According to ML-r2SCAN with HSE06's shift, Ge8Te84Se8 glass (remark: a learned potential made the glass; this method failed a lab check) has a predicted optical band gap Eg from the Tauc plot of 0.6 eV.
At the ML-r²SCAN level, 59.5K2O·34.7SiO2·5.8P2O5 glass (remark: a learned potential made the glass) shows a DC dielectric constant of 8.